Estimates for ideal, clean interfaces

P21/m ZrTe3(001) on Fd-3m HfW2(100)
functional: surrogate r²SCAN+rVV10
work per unit area to separate the interface into two free surfaces: 2.3 J m⁻²

Nb3Se4 (10-10) on Al (111)
functional: surrogate r²SCAN+rVV10
work per unit area to separate the interface into two free surfaces: 1.4 J m⁻²

Cmce KO(111) on P63/mmc Na3Sb(0001)
functional: surrogate r²SCAN+rVV10
work per unit area to separate the interface into two free surfaces: 0.5 J m⁻²

IrGe4 (0001) on hexagonal GaN (0001)B
functional: surrogate r²SCAN+rVV10
remark: this method failed a lab check: work of separation
work per unit area to separate the interface into two free surfaces: 2.9 J m⁻²

KDyS2 (0001) on PbBrF (001)
functional: surrogate r²SCAN+rVV10
work per unit area to separate the interface into two free surfaces: 0.2 J m⁻²

AlGaN2 (010) [wurtzite (10-10)] on TbVO4 (110)
functional: surrogate r²SCAN+rVV10
work per unit area to separate the interface into two free surfaces: 1.2 J m⁻²

Ni3P (110) on KSnAs (10-10)
functional: surrogate r²SCAN+rVV10
remark: this method failed a lab check: work of separation
work per unit area to separate the interface into two free surfaces: 1.3 J m⁻²

LaZn (110) on Sn (100)
functional: surrogate r²SCAN+rVV10
work per unit area to separate the interface into two free surfaces: 1.8 J m⁻²

Ti4O5 (101) on Zr2InN (10-10)
functional: surrogate r²SCAN+rVV10
work per unit area to separate the interface into two free surfaces: 1.9 J m⁻²

TmAu (110) on AlF3 (10-14)
functional: surrogate r²SCAN+rVV10
remark: this method failed a lab check: work of separation
work per unit area to separate the interface into two free surfaces: 1.4 J m⁻²

SrZn2P2 (0001) on Rb2PtS2 (011)
functional: surrogate r²SCAN+rVV10
work per unit area to separate the interface into two free surfaces: 0.5 J m⁻²

TbZn (100) on ThS2 (001)
functional: surrogate r²SCAN+rVV10
remark: this method failed a lab check: work of separation
work per unit area to separate the interface into two free surfaces: 2.3 J m⁻²